Predictions of a model fitted to DFT for materials that may not exist (not first-principles results).

Calculations on the Ge_S + S_Ge antisite pair in ordered GeS0.75Se0.25 (space group R3m) (charge: 0) with ML-r2SCAN+rVV10 yield an antisite pair formation energy (nearby sites) of 1.7 eV.
Calculations on the Zn_Au + Au_Zn antisite pair in AuGaZn (space group P63/mmc) (charge: 0) with ML-r2SCAN meta-GGA yield an antisite pair formation energy (nearby sites) of 0.3 eV.
Calculations on Co/V site exchange in Co2OV4 (space group Fd-3m) (charge: 0) with ML-r2SCAN meta-GGA yield an antisite pair formation energy (nearby sites) of 0.9 eV.
With ML-r2SCAN meta-GGA, we obtain for the Mg_Ge + Ge_Mg antisite pair in Ge2MgO5 (space group Cmcm) (charge: 0) an antisite pair formation energy (nearby sites) of 0.6 eV.